Rough figures, taken from calculations and perturbed at random

- α-quartz SiO2, Ge_Si–Na_i: approximate HSE06 hybrid DFT pair binding energy (neutral defects, positive if bound) 1.5 eV
- corundum (Al2O3), N_O–Zr_Al: approximate HSE06 hybrid DFT pair binding energy (N_O^{+} + Zr_Al^{+} → (N_O–Zr_Al)^{2+}, positive if bound) -0.12 eV
- 4H-SiC, B_C–B_C: approximate HSE06 hybrid DFT pair binding energy (B_C^{0} + B_C^{+} → (B_C–B_C)^{+}, positive if bound) 0.83 eV
- rutile SnO2, Al_Sn–Ta_Sn: approximate HSE06 hybrid DFT pair binding energy (neutral defects, positive if bound) 2.15 eV
- wurtzite GaN [P63mc], C_Ga–S_N: approximate HSE06 hybrid DFT (remark: the host may rearrange around C_Ga–S_N(0)) (0/+) level's depth below the conduction band minimum -0.25 eV
- bcc Ta [Im-3m], migration of the Zn_Ta–Va_Ta pair: approximate r2SCAN meta-GGA migration energy (E_m) for three-dimensional transport 1.07 eV
- HfZrO4 [Pc], Al_Hf–Ti_Hf, atomically ordered alloy: approximate HSE06 hybrid DFT (remark: Al_Hf–Ti_Hf can rearrange into a lower defect) pair binding energy (Al_Hf^{0} + Ti_Hf^{0} → (Al_Hf–Ti_Hf)^{0}, positive if bound) 0 eV
- baddeleyite-type HfO2, S_O–F_i: approximate HSE06 hybrid DFT (remark: S_O–F_i can rearrange into a lower defect; F_i can rearrange into a lower defect) pair binding energy (S_O^{0} + F_i^{-} → (S_O–F_i)^{-}, positive if bound) 0.37 eV
- rhombohedral YOF [R-3m], platinum hopping between interstitial positions, q=0: approximate HSE06 hybrid DFT migration barrier within the (0 0 1) plane 1.69 eV
- argutite (GeO2), Ga_Ge–Sb_Ge: approximate HSE06 hybrid DFT pair binding energy (neutral defects, positive if bound) 4.25 eV
- 2H-MoS2 [P63/mmc], N_S–Va_S: approximate HSE06 hybrid DFT (remark: N_S–v_S(-2) has its parts in two layers; at or just beyond a band edge in HSE06) (2-/-) level relative to the valence band maximum 1.79 eV
- 2H-WSe2 [P63/mmc], Mo on W's site next to a vacancy of Se: approximate HSE06 hybrid DFT pair binding energy (n-type limit, E_F = E_c, positive if bound) 0.05 eV
- hexagonal La2O3 [P-3m1], N_O–Y_La: approximate HSE06 hybrid DFT pair binding energy (N_O^{-} + Y_La^{0} → (N_O–Y_La)^{-}, positive if bound) 0.24 eV
- monoclinic ZrO2, Ca_Zr–Va_O: approximate HSE06 hybrid DFT pair binding energy (Ca_Zr^{2-} + Va_O^{0} → (Ca_Zr–Va_O)^{2-}, positive if bound) 0.22 eV
- tetragonal SnO [P4/nmm], vanadium hopping between interstitial positions, q=+3: approximate HSE06 hybrid DFT (remark: The search reached its limit of time before it had tried every likely hop, so a lower path is likelier than usual; r2SCAN's barrier changed by +0.93 eV from the smaller supercell to the larger, so it may not be converged in the cell's size; The lowest form's or the saddle's largest moves, in the smaller cell and then in HSE06, add up to over 0.8 Å, so HSE06's value is less sure) migration barrier within the (0 0 1) plane 1.12 eV
- Cu2O [Pn-3m], Mg on Cu's site next to a vacancy of Cu: approximate HSE06 hybrid DFT (remark: the host may rearrange around Mg_Cu(-1)) pair binding energy (n-type limit, E_F = E_c, positive if bound) 1.33 eV
- hexagonal BN, C_B–Va_N: approximate HSE06 hybrid DFT (remark: C_B–v_N can rearrange into a lower defect) pair binding energy (C_B^{-} + Va_N^{-} → (C_B–Va_N)^{2-}, positive if bound) 3.93 eV
- diamond-cubic Ge [Fd-3m], In_Ge–Va_Ge: approximate HSE06 hybrid DFT pair binding energy (neutral defects, positive if bound) 1.46 eV
- β-Ga2O3 [C2/m], Si on Ga's site next to Zr on Ga's site: approximate HSE06 hybrid DFT pair binding energy (neutral defects, positive if bound) 0.29 eV
- bixbyite In2O3 [Ia-3], migration of the Sc_In–Va_In pair, q=-3: approximate r2SCAN meta-GGA migration energy (E_m) for three-dimensional transport 2.48 eV
- InP [F-43m], Ti migration by the vacancy mechanism, zinc-blende, on In's site, paired with a vacancy of In, charge -2: approximate HSE06 hybrid DFT migration energy (E_m) for three-dimensional transport 1.38 eV
- wurtzite AlN, Li_Al–H_i: approximate HSE06 hybrid DFT (3-/-) level relative to the valence band maximum 5.57 eV
- diamond cubic Si [Fd-3m], Pt_Si–F_i: approximate HSE06 hybrid DFT pair binding energy (E_F = E_v + E_g/2, positive if bound) 1.03 eV
- wurtzite BeO, Li_Be–Li_Be: approximate HSE06 hybrid DFT pair binding energy (Li_Be^{-} + Li_Be^{0} → (Li_Be–Li_Be)^{-}, positive if bound) 0.35 eV
- zircon-type HfSiO4, Ti_Hf–Va_Hf: approximate HSE06 hybrid DFT (remark: the host may rearrange around Ti_Hf–v_Hf(+1)) (0/+) level's depth below the conduction band minimum 6.1 eV
- bulk 2H-WS2 [P63/mmc], migration of the N_S–Va_S pair, q=-1: approximate HSE06 hybrid DFT migration barrier within the (0 0 1) plane 3.22 eV
- C-type Y2O3, Ca_Y–Ca_Y: approximate HSE06 hybrid DFT pair binding energy (Ca_Y^{-} + Ca_Y^{-} → (Ca_Y–Ca_Y)^{2-}, positive if bound) -0.69 eV
- zinc-blende GaP [F-43m], N on P's site next to interstitial H: approximate HSE06 hybrid DFT pair binding energy (neutral defects, positive if bound) 1.48 eV